Estimated by a model fitted to DFT

cubic C (111) covered by tetragonal Cs2HgO2 (101) by ML-estimated r²SCAN+rVV10 -> work of separation (WoS) 0.4 J/m2
P-3m1 PtSe2(0001) on Pm-3m TaIr3(111) by ML-estimated r²SCAN+rVV10 -> work of separation (WoS) 1.87 J/m2
orthorhombic W2C (010) covered by cubic ZrRu (111) by ML-estimated r²SCAN+rVV10 -> work of separation (WoS) 5.02 J/m2
tetragonal CoGa3 (001) covered by cubic SrMg (100) by ML-estimated r²SCAN+rVV10 -> work of separation (WoS) 2.48 J/m2
I4/mmm WSi2(001) on P63mc ZnS(10-10) by ML-estimated r²SCAN+rVV10 (remark: this method failed a lab check: work of separation) -> work of separation (WoS) 1.15 J/m2
orthorhombic RuB2 (001) covered by cubic TaIr3 (110) by ML-estimated r²SCAN+rVV10 -> work of separation (WoS) 4.54 J/m2
hexagonal LaCu2 (10-10) covered by trigonal TiSe2 (0001) by ML-estimated r²SCAN+rVV10 -> work of separation (WoS) 1.79 J/m2
FeB-structured HfSi (210) with a V (110) overlayer by ML-estimated r²SCAN+rVV10 (remark: this method has passed no lab check, and failed one on pairs that react) -> interfacial cleavage energy 4.26 J/m2
P4/mmm CuAu(110) on I4/mmm In(110) by ML-estimated r²SCAN+rVV10 -> work of separation (WoS) 2.02 J/m2
P-3m1 Ta2C(0001) on Pm-3m TmTl(111) by ML-estimated r²SCAN+rVV10 -> work of separation (WoS) 3.1 J/m2
tetragonal SnO2 (100) covered by orthorhombic LaInO3 (100) by ML-estimated r²SCAN+rVV10 -> work of separation (WoS) 2.02 J/m2
P-3m1 SiTe2(0001) on R-3m CuAlO2(11-20) by ML-estimated r²SCAN+rVV10 (remark: this method failed a lab check: work of separation) -> work of separation (WoS) 0.49 J/m2
hcp Tl (0001) covered by cubic Ti2C (100) by ML-estimated r²SCAN+rVV10 -> work of separation (WoS) 1.59 J/m2
P-6m2 NbN(10-11) on R32 Ni3S2(21-31) by ML-estimated r²SCAN+rVV10 -> work of separation (WoS) 2.73 J/m2
trigonal SrZn2P2 (0001) covered by hexagonal Hf2S (0001) by ML-estimated r²SCAN+rVV10 (remark: this method failed a lab check: work of separation) -> work of separation (WoS) 2.59 J/m2
orthorhombic Nb3B4 (001) covered by orthorhombic IrGe (001) by ML-estimated r²SCAN+rVV10 -> work of separation (WoS) 3.85 J/m2
SiO2 (100) [P4_12_12] covered by L12 CuAu3 (110) by ML-estimated r²SCAN+rVV10 (remark: this method failed a lab check: work of separation) -> work of separation (WoS) 1.71 J/m2
cubic SrZrO3 (100) covered by orthorhombic InI (010) by ML-estimated r²SCAN+rVV10 -> work of separation (WoS) 0.6 J/m2
orthorhombic Ir2Si (010) covered by cubic YbHg (100) by ML-estimated r²SCAN+rVV10 -> work of separation (WoS) 3.34 J/m2
rutile-structured SnO2 (100) with a Rh (111) overlayer by ML-estimated r²SCAN+rVV10 (remark: this method failed a lab check: a work of adhesion's change between two substrates) -> interfacial cleavage energy 1.68 J/m2
hexagonal Sm (0001) covered by hexagonal Tm (10-11) by ML-estimated r²SCAN+rVV10 -> work of separation (WoS) 2.15 J/m2
zircon-structured ZrSiO4 (100) with a Mg (0001) overlayer by ML-estimated r²SCAN+rVV10 (remark: this method failed a lab check: a work of adhesion's change between two substrates) -> interfacial cleavage energy 0.94 J/m2
loellingite FeAs2 (101) covered by cubic SrSe (100) by ML-estimated r²SCAN+rVV10 -> work of separation (WoS) 0.76 J/m2
β-WP2 (010) covered by C15 PrMg2 (100) by ML-estimated r²SCAN+rVV10 -> work of separation (WoS) 2.71 J/m2
rhombohedral NaInS2 (10-11) covered by orthorhombic PtSi (011) by ML-estimated r²SCAN+rVV10 (remark: this method failed a lab check: work of separation) -> work of separation (WoS) 0.93 J/m2
orthorhombic BaH2 (100) covered by orthorhombic Si2N2O (100) by ML-estimated r²SCAN+rVV10 -> work of separation (WoS) 2.7 J/m2
cubic GeTe (100) covered by tetragonal CuAu (001) by ML-estimated r²SCAN+rVV10 (remark: this method failed a lab check: work of separation) -> work of separation (WoS) 1.92 J/m2
tetragonal YPO4 (110) covered by rutile IrO2 (110) by ML-estimated r²SCAN+rVV10 (remark: this method failed a lab check: work of separation) -> work of separation (WoS) 1.2 J/m2
wurtz-stannite Cu2CdSiS4 (010) covered by δ-NbN (100) by ML-estimated r²SCAN+rVV10 (remark: this method failed a lab check: work of separation) -> work of separation (WoS) 0.87 J/m2
P21/m HfTe3(001) on P6/mmm SrAg5(0001) by ML-estimated r²SCAN+rVV10 -> work of separation (WoS) 1.1 J/m2
trigonal Pr2O3 (01-11) covered by tetragonal PdHg (101) by ML-estimated r²SCAN+rVV10 (remark: this method failed a lab check: work of separation) -> work of separation (WoS) 0.99 J/m2
orthorhombic FeSe2 (101) covered by orthorhombic CuSbS2 (001) by ML-estimated r²SCAN+rVV10 -> work of separation (WoS) 0.44 J/m2